1. InY₃O₆ (R3̄): ML-r²SCAN static dielectric constant 11.7